Estimates for ideal, clean interfaces

{"compound": "I4/mcm Ta2Ni(101) on Pnma Pt3Ge2(001)", "method": "estimated r²SCAN+rVV10", "work of interfacial separation [J/m²]": 4.53}
{"compound": "NiGe(001)/Re(0001) interface", "method": "estimated r²SCAN+rVV10", "work of interfacial separation [J/m²]": 3.44}
{"compound": "Ti₂GaN(0001)/PtAl(100) interface", "method": "estimated r²SCAN+rVV10", "work of interfacial separation [J/m²]": 4.11}
{"compound": "IrSi(011)/HoHg(111) interface", "method": "estimated r²SCAN+rVV10", "work of interfacial separation [J/m²]": 3.05}
{"compound": "Ru₅Si₃(010)/TiIr₃(100) interface", "method": "estimated r²SCAN+rVV10", "work of interfacial separation [J/m²]": 5}
{"compound": "cubic GeTe(100)/Ba₂MgWO₆(100) interface", "method": "estimated r²SCAN+rVV10", "work of interfacial separation [J/m²]": 0.95}
{"compound": "Fm-3m Al(100) on P6322 Ni3N(11-21)", "method": "estimated r²SCAN+rVV10", "work of interfacial separation [J/m²]": 3.7}
{"compound": "Pt₂Ge₃(201)/MgBr₂(0001) interface", "method": "estimated r²SCAN+rVV10", "remark": "this method failed a lab check: work of separation", "work of interfacial separation [J/m²]": 0.25}
{"compound": "Ti₃Ge(110)/Nb₅N₆(101̄2) interface", "method": "estimated r²SCAN+rVV10", "work of interfacial separation [J/m²]": 4.05}
{"compound": "LuPd(111)/Ir(111) interface", "method": "estimated r²SCAN+rVV10", "work of interfacial separation [J/m²]": 4.07}
{"compound": "β-W(100)/BeS(110) interface", "method": "estimated r²SCAN+rVV10", "remark": "this method failed a lab check: work of separation", "work of interfacial separation [J/m²]": 2.05}
{"compound": "Ti₃AlN(100)/Be(101̄1) interface", "method": "estimated r²SCAN+rVV10", "work of interfacial separation [J/m²]": 2.92}